ML-r²SCAN predicts that a-MgSiYO<sub>x</sub>N<sub>y</sub> (Mg:Si:Y = 40:30:30, O:N = 66:34) (remark: a learned potential made the glass) has an energy of formation of -2.50 eV/atom.
ML-r²SCAN gives amorphous Mg48As28Al24 oxide (remark: a learned potential made the glass) an energy of formation of -2.69 eV/atom.